ML-r2SCAN+rVV10 predicts that amorphous Ge4S90Te6 (remark: a learned potential made the glass) has a per-atom formation energy of 0.06 eV per atom.

ML-r2SCAN+rVV10 gives amorphous 48.9SiO2–42.4SnO2–8.7P2O5 (mol%) (remark: a learned potential made the glass) a per-atom formation energy of -2.34 eV per atom.

ML-r2SCAN+rVV10 gives amorphous As19Sn20Se61 (remark: a learned potential made the glass) a per-atom formation energy of -0.17 eV per atom.

ML-r2SCAN+rVV10 gives amorphous Nb97La3 oxide (remark: a learned potential made the glass) a per-atom formation energy of -2.87 eV per atom.

ML-r2SCAN+rVV10 predicts that amorphous Ti58Ca34Cu8 oxide (remark: a learned potential made the glass) has a per-atom formation energy of -3.25 eV per atom.

ML-r2SCAN+rVV10 gives amorphous 77SnO2–12BaO–11WO3 (mol%) (remark: a learned potential made the glass) a per-atom formation energy of -1.92 eV per atom.

ML-r2SCAN+rVV10 gives amorphous Sb20S74Ge6 (remark: a learned potential made the glass) a per-atom formation energy of -0.07 eV per atom.

ML-r2SCAN+rVV10 gives amorphous 33.3La2O3–63.9TeO2–2.7Al2O3 (mol%) (remark: a learned potential made the glass) a per-atom formation energy of -2.46 eV per atom.

ML-r2SCAN+rVV10 predicts that amorphous Cu25Sb9S66 (remark: a learned potential made the glass) has a per-atom formation energy of -0.09 eV per atom.

ML-r2SCAN+rVV10 predicts that amorphous 97BaO–3ZrO2 (mol%) (remark: a learned potential made the glass) has a per-atom formation energy of -2.78 eV per atom.

ML-r2SCAN+rVV10 predicts that amorphous In16Sc7Se77 (remark: a learned potential made the glass) has a per-atom formation energy of -0.38 eV per atom.

ML-r2SCAN+rVV10 predicts that amorphous Si15As29Ga9Se47 (remark: a learned potential made the glass) has a per-atom formation energy of -0.24 eV per atom.

ML-r2SCAN+rVV10 gives amorphous In52Mg33Sn15 oxide (remark: a learned potential made the glass) a per-atom formation energy of -2.07 eV per atom.

ML-r2SCAN+rVV10 gives amorphous Si0.87B0.09Ba0.04O0.841N0.716 (remark: a learned potential made the glass) a per-atom formation energy of -1.98 eV per atom.

ML-r2SCAN+rVV10 predicts that amorphous Zn64In21W15 oxide (remark: a learned potential made the glass) has a per-atom formation energy of -1.78 eV per atom.

ML-r2SCAN+rVV10 gives amorphous Hf0.74Ca0.26O1.16N0.387 (remark: a learned potential made the glass) a per-atom formation energy of -3.12 eV per atom.

ML-r²SCAN gives amorphous Co59Pd28P13 (remark: a learned potential made the glass) a per-atom formation energy of -0.03 eV per atom.

ML-r2SCAN+rVV10 gives amorphous Si0.78B0.22O0.451N0.959 (remark: a learned potential made the glass) a per-atom formation energy of -1.53 eV per atom.

ML-r²SCAN predicts that Mo68B9Ta15Co8 glass (remark: a learned potential made the glass) has a per-atom formation energy of 0.19 eV per atom.

ML-r2SCAN+rVV10 gives amorphous Ge25P4Al63Se8 (remark: a learned potential made the glass) a per-atom formation energy of -0.04 eV per atom.

ML-r2SCAN+rVV10 predicts that amorphous C36B41N23 (ρ = 2.751 g/cm³) (remark: a learned potential made the glass) has a per-atom formation energy of -0.10 eV per atom.

ML-r2SCAN+rVV10 predicts that amorphous 61.1HfO2–29.9Y2O3–9Al2O3 (mol%) (remark: a learned potential made the glass) has a per-atom formation energy of -3.74 eV per atom.

ML-r2SCAN+rVV10 gives amorphous 35.1In2O3–17.6Ga2O3–24.4SiO2–22.9HfO2 (mol%) (remark: a learned potential made the glass) a per-atom formation energy of -2.36 eV per atom.

ML-r2SCAN+rVV10 gives amorphous Sn26P29Se25S20 (remark: a learned potential made the glass) a per-atom formation energy of -0.17 eV per atom.